# Predictions of a model fitted to DFT

Ba3Y4O9 in R32
functional: ML-r2SCAN
optical permittivity ε_opt: 3.9

CaSc2O4 in Fd-3m, Ca_Sc center
functional: ML-r2SCAN with HSE06 band edges
remark: further charges may be stable
(1-/0) defect level above the top of the valence band: 0.9 eV

CdS in F-43m, cadmium vacancy (V_Cd) diffusion, ion charge: 2, path: the easiest
functional: ML-r2SCAN+rVV10 on a learned potential's paths
barrier height for migration: 0.9 eV

Ag3Sn/4H-SiC(000-1) Schottky contact
functional: ML-r2SCAN with HSE06 band edges
remark: this method failed a lab check
n-type barrier height: 2.6 eV

Pt3Sn on Cd2SeTe(110)
functional: ML-r2SCAN
interface energy: 0.7 J/m²

Rh2NbGa in I4/mmm, (1 0 0) facet
functional: ML-r2SCAN
work function: 4.4 eV

titanium(0001) in contact with rutile-structured tin dioxide (101)
functional: ML-r2SCAN+rVV10 with HSE06 band edges
n-type barrier height: -0.2 eV

Nb2P in Fm-3m, (2 1 0) facet
functional: ML-r2SCAN
work function: 4.0 eV